ML estimates for materials that may not exist:

According to ML-DFT-r2SCAN, Sr7CoRu6Ir2O24 (Cm) has an estimated electronic band gap of 0.00 eV.